# ML estimates for materials that may not exist

[ML-r2SCAN] LaAu2Ag2 (space group P4/nmm): estimated energy gap = 0.0 eV
[ML-r2SCAN] NaY6Al2Co4Ge5Te3 (space group I-4): estimated energy gap = 0.0 eV
[ML-r2SCAN] WSi3 (space group P6222): estimated energy gap = 0.0 eV
[ML-r2SCAN] Sb4O4BrF3 (space group P21/m): estimated energy gap = 3.4 eV
[ML-r²SCAN+rVV10] Ba2SrRhO6 (space group Pna2_1): estimated energy gap = 0.7 eV
[ML-r2SCAN] Ru2RhGa3 (space group P4/mmm): estimated energy gap = 0.0 eV
[ML-r2SCAN] TaScN2P (space group Fmm2): estimated energy gap = 0.0 eV
[ML-r²SCAN+U] Ni2FeAsO6 (space group R3): estimated energy gap = 2.3 eV